Estimated by a model fitted to DFT

BaTe₃ (001) with a SrHg (100) overlayer | estimated r2SCAN+rVV10 (remark: this method failed a lab check: work of separation) | interface separation energy: 2.24 J/m²